ML estimates for possibly hypothetical materials (not simulated directly):

ML-r²SCAN+rVV10 gives amorphous P30Se25Te45 (remark: a learned potential made the glass) a Young's modulus of 18 GPa. ML-r²SCAN+rVV10 predicts that a-Si0.67B0.33O0.995N0.56 (remark: a learned potential made the glass) has a Young's modulus of 99 GPa. ML-r²SCAN+rVV10 gives a-Al0.71B0.29O1.39N0.073 (remark: a learned potential made the glass) a Young's modulus of 132 GPa. ML-r²SCAN+rVV10 predicts that amorphous B43C35N22 at 2.160 g/cm³ (remark: a learned potential made the glass) has a Young's modulus of 215 GPa. ML-r²SCAN+rVV10 gives amorphous Li oxide (remark: a learned potential made the glass) a Young's modulus of 71 GPa. ML-r²SCAN+rVV10 gives amorphous Si45Sn43Ga8Zn4 oxide (remark: a learned potential made the glass) a Young's modulus of 83 GPa. ML-r²SCAN+rVV10 predicts that amorphous Sn56Ga29In15 oxide (remark: a learned potential made the glass) has a Young's modulus of 127 GPa. ML-r²SCAN gives amorphous W76Ir20Zr4 (remark: a learned potential made the glass; the modulus is about 15% above a fully relaxed glass's) a Young's modulus of 216 GPa. ML-r²SCAN+rVV10 predicts that amorphous Si50N41B9 at 2.877 g/cm³ (remark: a learned potential made the glass) has a Young's modulus of 212 GPa. ML-r²SCAN+rVV10 predicts that a-(Lu2O3)0.729(B2O3)0.14(CaO)0.131 (remark: a learned potential made the glass) has a Young's modulus of 109 GPa. ML-r²SCAN+rVV10 predicts that amorphous Mg50Si50 oxynitride with 43% N (remark: a learned potential made the glass) has a Young's modulus of 146 GPa. ML-r²SCAN+rVV10 predicts that amorphous In54Ge4Te42 (remark: a learned potential made the glass) has a Young's modulus of 32 GPa. ML-r²SCAN+rVV10 predicts that a-(ZrO2)0.7(ZnO)0.3 (remark: a learned potential made the glass) has a Young's modulus of 128 GPa. ML-r²SCAN+rVV10 gives a-(Bi2O3)0.271(SrO)0.496(Nb2O5)0.233 (remark: a learned potential made the glass) a Young's modulus of 50 GPa. ML-r²SCAN+rVV10 predicts that a-Ca0.57Si0.43O0.854N0.384 (remark: a learned potential made the glass) has a Young's modulus of 93 GPa. ML-r²SCAN gives amorphous Fe90Ge10 alloy (at.%) (remark: a learned potential made the glass; the modulus is about 15% above a fully relaxed glass's) a Young's modulus of 140 GPa.